Surrogate-model predictions

{"formula": "nickel(001)/hafnium oxide (110) (polar orthorhombic hafnia structure) interface", "xc": "ML-r2SCAN+rVV10", "remark": "this method failed a lab check: a work of adhesion's change between two substrates", "work of separation [J/m²]": 2.22}
{"formula": "Fd-3m ScNi2(110) on R-3m PdCoO2(0001)", "xc": "ML-r2SCAN+rVV10", "work of separation [J/m²]": 5.13}
{"formula": "ditantalum silicide (112) on top of tantalum diarsenide (10-1)", "xc": "ML-r2SCAN+rVV10", "work of separation [J/m²]": 2.9}
{"formula": "LiGa(110) on top of titanium(0001)", "xc": "ML-r2SCAN+rVV10", "work of separation [J/m²]": 2.79}
{"formula": "cubic germanium telluride (111) on top of V2MoO8(010)", "xc": "ML-r2SCAN+rVV10", "work of separation [J/m²]": 1.3}
{"formula": "platinum(111) on top of titanium dioxide (101) [I41/amd]", "xc": "ML-r2SCAN+rVV10", "remark": "this method failed a lab check: work of separation", "work of separation [J/m²]": 0.92}
{"formula": "tin telluride (100) on top of cubic gallium nitride (110)", "xc": "ML-r2SCAN+rVV10", "work of separation [J/m²]": 1.08}
{"formula": "molybdenum monocarbide (11-20) on top of hexagonal niobium nitride (10-10)", "xc": "ML-r2SCAN+rVV10", "work of separation [J/m²]": 3}
{"formula": "platinum(110) on top of cobalt disilicide (110)", "xc": "ML-r2SCAN+rVV10", "work of separation [J/m²]": 4.8}
{"formula": "Be(0001) on BaO(001) (rock salt structure)", "xc": "ML-r2SCAN+rVV10", "remark": "this method failed a lab check: a work of adhesion's change between two substrates", "work of separation [J/m²]": 0.72}
{"formula": "P63/mmc Ru(10-11) on P63/mmc La(0001)", "xc": "ML-r2SCAN+rVV10", "work of separation [J/m²]": 3.98}
{"formula": "tin(100)/tantalum monoboride (111) (CrB type) interface", "xc": "ML-r2SCAN+rVV10", "remark": "this method has passed no lab check, and failed one on pairs that react", "work of separation [J/m²]": 2.31}
{"formula": "iridium(111) on top of HfIr3(111)", "xc": "ML-r2SCAN+rVV10", "work of separation [J/m²]": 6.07}
{"formula": "hexagonal lanthanum(0001) on top of sodium iodide (100)", "xc": "ML-r2SCAN+rVV10", "remark": "this method failed a lab check: work of separation", "work of separation [J/m²]": 0.45}
{"formula": "diyttrium carbide (0001) on top of magnesium(10-10)", "xc": "ML-r2SCAN+rVV10", "work of separation [J/m²]": 1.76}
{"formula": "Ca4As2O(001) on top of calcium sulfide (100)", "xc": "ML-r2SCAN+rVV10", "work of separation [J/m²]": 0.49}